MgPt₃Ta₂ (Cmmm) by ML-DFT (r2SCAN) → interband ε2 (3 eV) 13